A fitted model's guesses:

According to ML-r²SCAN, lithium hexafluoroniobate (LiNbF6) in R-3, #148 has a formation energy of -3.4 eV per atom.

According to ML-r²SCAN, MgPdAlN in P4/nmm has a predicted VBM–CBM gap of 0.0 eV.

According to ML-r²SCAN, an amorphous SiO2/HfO2 gate stack with 75% Sc–25% Ta oxide dipole layer (remark: a learned potential made the glass; this method failed a lab check; the HfO2 is largely crystalline) has a Vth change of -0.10 V.

According to ML-r²SCAN, Ba2O5V in I4mm, #107 has an electron effective mass m* of 6 m_0.

At the ML-r2SCAN with HSE06's shift level, non-crystalline tantalum-titanium-germanium-selenium (43 at.% Ta, 33 at.% Ti, 19 at.% Ge and 5 at.% Se) (remark: a learned potential made the glass; this method failed a lab check) shows a predicted Tauc gap of 2.9 eV.

At the ML-r²SCAN level, non-crystalline Hf-Ta-Lu-O (cation ratio Hf:Ta:Lu = 61:27:12) (remark: a learned potential made the glass) shows a static dielectric constant of 19.

At the ML-HSE06 with spin–orbit coupling level, the interface of Al0.75Ga0.25As0.9375Sb0.0625 with AlGaSb (Al content 18.75%), pseudomorphic on InAs(001) (remark: this method failed a lab check) shows a conduction band offset (Al0.1875Ga0.8125Sb relative to Al0.75Ga0.25As0.9375Sb0.0625) of 0.3 eV.

At the ML model of a dielectric-dependent hybrid with spin–orbit coupling level, the interface of β-(Al0.75Ga0.25)2O3 with β-Al0.5In0.25Ga1.25O3, pseudomorphic on β-In0.25Ga1.75O3(−201) (remark: this method failed a lab check) shows a valence band offset (β-Al1.5Ga0.5O3 relative to β-Al0.5In0.25Ga1.25O3) of -0.4 eV.